Surrogate-model predictions

Compound	Symmetry	System	Functional	Result
diamond cubic Si	Fd-3m	interstitial Cr next to interstitial F	surrogate HSE06	binding energy (Fermi level at the conduction band's bottom) 1.05 eV
ZrSiO4	I41/amd	interstitial Cu next to interstitial O	estimated HSE06	binding energy (attraction positive) for Cu_i(+1) + O_i(-2) → Cu_i–O_i(-1) 1.25 eV